Values estimated by a neural network for possibly hypothetical materials (not first-principles results):

In3Mo3P3Se3S7 (space group Cm) by ML-r²SCAN and r²SCAN+rVV10 -> static dielectric constant 12.5
(101̄) BaAl₄O₇ surface (space group No. 15), from the bulk band edges by ML-r2SCAN -> ionisation energy 6.58 eV
(201) RbY₃Te₄ surface (space group No. 65) by ML-r²SCAN+rVV10 -> workfunction 2.76 eV
(21̄1) LaCu₂InO₅ surface (space group No. 1) by ML-r2SCAN -> ionisation energy 4.92 eV